Machine-learning estimates, not calculations

crystal & theory & remark & work of separation W$_{sep}$ [J/m2] \\
\hline
interface between Hf(0001) and W$_{2}$B(101) (CuAl2 type) & surrogate r2SCAN+rVV10 & this method has passed no lab check, and failed one on pairs that react & 5.3 \\
interface between W(110) and Sb$_{2}$O$_{3}$(100) (valentinite type) & surrogate r2SCAN+rVV10 & this method failed a lab check: a work of adhesion's change between two substrates & 0.9 \\
YZn(100) on a Pb(100) substrate & surrogate r2SCAN+rVV10 & - & 2.2 \\
ThS$_{2}$(011) on a Sr$_{2}$SnS$_{4}$(010) substrate & surrogate r2SCAN+rVV10 & - & 0.9 \\
Pt(001) on CaO(110) (rock salt structure) & surrogate r2SCAN+rVV10 & this method failed a lab check: a work of adhesion's change between two substrates & 2.1 \\
AlTi$_{4}$N$_{3}$(0001) on a Pr$_{2}$O$_{2}$Te(101) substrate & surrogate r2SCAN+rVV10 & this method failed a lab check: work of separation & 1.6 \\
C2/m Hf2Te(001) on Pnma Ru2Si(010) & surrogate r2SCAN+rVV10 & - & 2.3 \\
YGe$_{3}$(010) on a V$_{3}$Sn(100) substrate & surrogate r2SCAN+rVV10 & - & 3.2 \\
I4/mcm Ta5Si3(110) on P63/mcm Hf5Al3N(10-10) & surrogate r2SCAN+rVV10 & - & 3.8 \\
F-43m GaP(110) on P63/mmc K3Sb(0001) & surrogate r2SCAN+rVV10 & - & 0.6 \\
C2/m MgV2O6(001) on Immm Na2PtO2(011) & surrogate r2SCAN+rVV10 & - & 0.8 \\
YCuO$_{2}$(10$\bar{1}$0) on a cubic ZnS(110) substrate & surrogate r2SCAN+rVV10 & - & 0.8 \\